Values estimated by a neural network for known or invented materials (not simulated directly)

[ML-r²SCAN+rVV10] Ba2YLaTe5 (space group Cmc21): effective mass of electrons = 0.47 m_0
[ML-DFT (r2SCAN)] Cs3HfF7 (space group Cm): effective mass of electrons = 0.53 m_0
[ML-r²SCAN+rVV10] Te18H10Sb2O (space group P-1): effective mass of electrons = 0.49 m_0
[ML-r²SCAN+rVV10] K2ReOCl5 (space group I4mm): effective mass of electrons = 3.4 m_0
[ML-r²SCAN+rVV10] C13H13Cl3O6 (space group P-1): effective mass of electrons = 8.7 m_0
[ML-r²SCAN+U] CuMg30CoO32 (space group P4/mmm): effective mass of electrons = 15.8 m_0
[ML-r²SCAN+U] C15H13Cl2NO2 (space group P-1): effective mass of electrons = 7.6 m_0
[ML-DFT (r2SCAN)] BaRa2WO6 (space group P21/c): effective mass of electrons = 0.84 m_0